Predictions of a model fitted to DFT (not first-principles results).

1. amorphous Sb70Sc30 oxynitride with 32% N: an ML model of a learned potential dens. 4.9 g/cm3
2. a-Sb36Se31Si20Te13: an ML model of a learned potential dens. 4.6 g/cm3
3. a-La0.69Y0.19Ti0.12OxNy (N/(N+O) = 0.06): an ML model of a learned potential dens. 5.5 g/cm3
4. a-S50Sb8Si26Te16: an ML model of a learned potential dens. 2.7 g/cm3
5. a-Al0.67Si0.26Y0.07O1.63: an ML model of a learned potential dens. 2.9 g/cm3
6. a-Sc0.48Si0.31Al0.21OxNy (N/(N+O) = 0.37): an ML model of a learned potential dens. 3.4 g/cm3
7. a-Sc0.57Si0.28Sr0.15O1.565: an ML model of a learned potential dens. 3.6 g/cm3
8. a-Si0.76Al0.17Y0.07OxNy (N/(N+O) = 0.38): an ML model of a learned potential dens. 2.9 g/cm3
9. amorphous La29Al25Y26Se20 oxide: an ML model of a learned potential dens. 4.8 g/cm3
10. amorphous Se42Si26S32: an ML model of a learned potential dens. 2.5 g/cm3
11. amorphous Ge16As27Te57: an ML model of a learned potential dens. 5.2 g/cm3
12. amorphous Si26As19Te55: an ML model of a learned potential dens. 4.5 g/cm3
13. amorphous Al52As48 oxynitride with 16% N: an ML model of a learned potential dens. 3.6 g/cm3
14. amorphous Si86Sr14 oxynitride with 26% N: an ML model of a learned potential dens. 2.8 g/cm3
15. amorphous Si14S7Se60Te19: an ML model of a learned potential dens. 4.0 g/cm3
16. a-P22S47Sb5Se8Si18: an ML model of a learned potential dens. 2.4 g/cm3